orthorhombic YBaGe$_{2}$ (Pmmn) by ML-DFT-r2SCAN -> universal anisotropy 0.66
monoclinic BiMgCu$_{2}$Te$_{4}$ (Cm) by ML-r²SCAN+rVV10 -> universal anisotropy 1.41
TaCuGa2 (P4/mmm) by ML-DFT-r2SCAN -> universal anisotropy 0.072
orthorhombic Y$_{2}$SeRh (Imm2) by ML-DFT-r2SCAN -> universal anisotropy 0.43
MoPt2W (Fdd2) by ML-DFT-r2SCAN -> universal anisotropy 0.280
cubic InNiCoCu (F$\bar{4}$3m) by ML-DFT-r2SCAN -> universal anisotropy 3.3
trigonal BiYNi$_{2}$Hf$_{2}$ (P$\bar{3}$1m) by ML-DFT-r2SCAN -> universal anisotropy 0.39
tetragonal WRb$_{3}$F$_{7}$ (P4/mbm) by ML-r²SCAN+U -> universal anisotropy 0.97
rhombohedral Bi$_{2}$Nb (R3m) by ML-r²SCAN+rVV10 -> universal anisotropy 2.03
monoclinic AgSc$_{2}$Si (P2$_{1}$/m) by ML-DFT-r2SCAN -> universal anisotropy 1.29
orthorhombic Cu$_{6}$Al$_{5}$Ca (Amm2) by ML-DFT-r2SCAN -> universal anisotropy 0.40
orthorhombic Hf2MoSe8W (Cmm2, #35) by ML-r²SCAN+rVV10 -> universal anisotropy 4.8